{"formula": "CaMn2Bi2", "sg": "P-3m1", "case": "at 300 K", "xc": "ML-r²SCAN+rVV10", "lattice thermal conductivity κ_pure of isotopically pure material [W/m·K]": 4.6}
{"formula": "KSnPS4", "sg": "P21", "xc": "ML-r2SCAN", "average LTC at room temperature excluding isotope scattering, from r2SCAN Boltzmann transport calculations [W/m·K]": 0.45}
{"formula": "InGeF5", "sg": "C2/m", "case": "calculated at 300 K", "xc": "ML-r²SCAN+rVV10", "lattice thermal conductivity κ_pure of isotopically pure material [W/m·K]": 1.48}
{"formula": "CsTbS2", "sg": "R-3m", "case": "temperature: 300", "xc": "ML-r2SCAN", "average LTC at room temperature excluding isotope scattering, from r2SCAN Boltzmann transport calculations [W/m·K]": 3.6}
{"formula": "BaBe3In6Si2O11", "sg": "P6322", "case": "calculated at 300 K", "xc": "ML-r2SCAN", "lattice thermal conductivity κ_pure of isotopically pure material [W/m·K]": 1.57}
{"formula": "Cs5InTe8SO3", "sg": "P-6c2", "case": "calculated at 300 K", "xc": "ML-r²SCAN+rVV10", "lattice thermal conductivity κ_pure of isotopically pure material [W/m·K]": 0.35}
{"formula": "Y2MgMn2SeO9", "sg": "Pm", "case": "calculated at 300 K", "xc": "ML-r²SCAN+U", "lattice thermal conductivity κ_pure of isotopically pure material [W/m·K]": 3.7}
{"formula": "bismuth magnesium titanate", "sg": "P1", "case": "calculated at 300 K", "xc": "ML-r2SCAN", "lattice thermal conductivity κ_pure of isotopically pure material [W/m·K]": 2.27}
{"formula": "Ca3La6SnTe12S", "sg": "I-42d", "case": "calculated at 300 K", "xc": "ML-r²SCAN+rVV10", "lattice thermal conductivity κ_pure of isotopically pure material [W/m·K]": 0.64}
{"formula": "Cu2MgSnTe3S", "sg": "Cm", "case": "calculated at 300 K", "xc": "ML-r²SCAN+rVV10", "lattice thermal conductivity κ_pure of isotopically pure material [W/m·K]": 4.8}
{"formula": "Cs2Rb4Bi3Sb3O12", "sg": "Pbam", "xc": "ML-r2SCAN", "average LTC at room temperature excluding isotope scattering, from r2SCAN Boltzmann transport calculations [W/m·K]": 0.78}
{"formula": "YMn2S4", "sg": "P-1", "case": "calculated at 300 K", "xc": "ML-r2SCAN", "lattice thermal conductivity κ_pure of isotopically pure material [W/m·K]": 3.4}
{"formula": "copper tantalum selenide", "sg": "P-43m", "case": "temperature: 300", "xc": "ML-r2SCAN", "average LTC at room temperature excluding isotope scattering, from r2SCAN Boltzmann transport calculations [W/m·K]": 5.1}
{"formula": "Zn3WO6", "sg": "P21/c", "xc": "ML-r2SCAN", "average LTC at room temperature excluding isotope scattering, from r2SCAN Boltzmann transport calculations [W/m·K]": 1.95}
{"formula": "Cu2CdGeSeS3", "sg": "Cm", "case": "calculated at 300 K", "xc": "ML-r2SCAN", "lattice thermal conductivity κ_pure of isotopically pure material [W/m·K]": 4.3}
{"formula": "Na2TiSe3", "sg": "C2/m", "xc": "ML-r2SCAN", "average LTC at room temperature excluding isotope scattering, from r2SCAN Boltzmann transport calculations [W/m·K]": 1.37}